Approximate values from a learned model for materials that may not exist (not calculations)

When the K$_{x}$Ag$_{1-x}$NbO$_{3}$ (x = 0.5)/SrZr$_{x}$Sn$_{1-x}$O$_{3}$ (x = 0.5) interface, (001) orientation, at the in-plane lattice constant of LaScO$_{3}$ is calculated with an ML model of a dielectric-dependent hybrid+SOC (remark: this method failed a lab check), the conduction-band edge of the second layer above that of the first layer is 3.09 eV.

We ran ML-DFT (r2SCAN) on Ca$_{3}$YIn$_{2}$ (Pmc2$_{1}$) and found that its E$_{form}$ is -0.44 eV per atom.

When $\mathrm{H_{i}}$ in Cs$_{3}$Rb$_{2}$Tm$_{2}$PbAu$_{5}$ (Pnma) is calculated with ML-hybrid DFT (HSE06) (remark: further charges may be stable; 4f levels left out), the (-1/0) acceptor level above the valence band is 0.67 eV.

We ran ML-DFT (r2SCAN) on Ti6CuZn5 (Cmmm) and found that its E$_{form}$ is -0.20 eV per atom.

When anhydrous carnotite (KUVO$_{6}$) is calculated with ML-DFT (r2SCAN), the effective mass (holes) is 5.7 mₑ.

We ran ML-hybrid DFT (HSE06) on NpS$_{2}$ (Fm-3m) and found that its predicted E$_{g}$ is 1.76 eV.

When amorphous Nb$_{47}$N$_{26}$H$_{15}$Ba$_{12}$ (mass density 2.479 g cm⁻³) is calculated with ML-r2SCAN+rVV10 (remark: a learned potential made the glass), the elastic modulus is 117 GPa.

When $\mathrm{Sr_{i}}$ in SrMgGe (Pnma) is calculated with ML-hybrid DFT (HSE06) (remark: further charges may be stable), the (0/+1) donor level above the valence band is 0.38 eV.